formula; symmetry; system; functional; E_f (close antisite pair) [eV]
zircon (ZrSiO4); -; single Si ↔ Zr site swap, charge: 0; ML-DFT-r2SCAN; 7.99
LiInSn2P4; I-4; single Sn ↔ P site swap, charge: 0; ML-DFT-r2SCAN; 1.82
Sn3WO6; R-3; single Sn ↔ W site swap, charge: 0; ML-DFT-r2SCAN; 1.29
Cr4N; I41md; single Cr ↔ N site swap, charge: 0; ML-DFT-r2SCAN; 6.33
ZrCrB2; Pnma; single Cr ↔ B site swap, charge: 0; ML-DFT-r2SCAN; 3.09
SnGeTe3; R-3; Ge and Te on each other's sites, charge: 0; ML-r2SCAN+rVV10; 1.42
InNbO4; C2/m; single In ↔ Nb site swap, charge: 0; ML-DFT-r2SCAN; 1.93
Ga3TiN4; Pm-3m; Ga and Ti on each other's sites, charge: 0; ML-DFT-r2SCAN; -0.90
Sr4CaMn2O6S2; P-4m2; Ca and Sr on each other's sites, charge: 0; ML-DFT-r2SCAN; 0.16
La4As3N; P-4; As and La on each other's sites, charge: 0; ML-DFT-r2SCAN; 6.46
Ca2Si; Pnma; Ca and Si on each other's sites, charge: 0; ML-DFT-r2SCAN; 4.48
Sr3ZnNb2O9; P-3m1; single Nb ↔ Zn site swap, charge: 0; ML-DFT-r2SCAN; 1.14
ZnIn; Pm-3m; single In ↔ Zn site swap, charge: 0; ML-DFT-r2SCAN; 0.29
Ba2AmZrO6; P4/mmm; single Ba ↔ O site swap, charge: 0; ML-DFT-r2SCAN; 8.99
CuLa3; Pm-3m; single La ↔ Cu site swap, charge: 0; ML-DFT-r2SCAN; 1.51
Ba3P14; P21/c; single P ↔ Ba site swap, charge: 0; ML-DFT-r2SCAN; 3.41
Sr4ZnO5; I4; Sr and Zn on each other's sites, charge: 0; ML-DFT-r2SCAN; 0.36
Hg2MgS3; Cc; single Mg ↔ Hg site swap, charge: 0; ML-r2SCAN+rVV10; 0.01
SrLaZnTl; F-43m; single Zn ↔ Sr site swap, charge: 0; ML-DFT-r2SCAN; 1.50
TiSe2; R3m; single Ti ↔ Se site swap, charge: 0; ML-r2SCAN+rVV10; 5.77
ZrNbHgC; P63mc; single Hg ↔ Zr site swap, charge: 0; ML-DFT-r2SCAN; 3.69
Ga2SeS; P3m1; S and Se on each other's sites, charge: 0; ML-r2SCAN+rVV10; -0.11
Sr6MgNiAg4; Amm2; single Mg ↔ Ag site swap, charge: 0; ML-DFT-r2SCAN; 0.22
SrCa2YAu4; R-3m; single Au ↔ Sr site swap, charge: 0; ML-DFT-r2SCAN; 2.08
La3S; P42/n; single S ↔ La site swap, charge: 0; ML-DFT-r2SCAN; 3.49
Pt2Al3; Pnma; Al and Pt on each other's sites, charge: 0; ML-DFT-r2SCAN; 2.30
Co3Bi5Ru2; P63/mmc; single Bi ↔ Co site swap, charge: 0; ML-DFT-r2SCAN; 2.18
BaPdP; P63/mmc; single Ba ↔ Pd site swap, charge: 0; ML-DFT-r2SCAN; 4.61
MgTi2Pt2; P4/mbm; Ti and Pt on each other's sites, charge: 0; ML-DFT-r2SCAN; 1.94
Cd2SeS; R-3m; single S ↔ Se site swap, charge: 0; ML-DFT-r2SCAN; 0.01
MnAlB; C2/m; single B ↔ Al site swap, charge: 0; ML-DFT-r2SCAN; 3.44
Pt3Au2; R-3m; single Pt ↔ Au site swap, charge: 0; ML-DFT-r2SCAN; 0.21